CdS0.75Te0.25/Al0.4375Ga0.5625As on InP(001) | ML-HSE06 + spin-orbit coupling (remark: this method failed a lab check) | conduction band offset of the second layer with respect to the first layer: 0.67 eV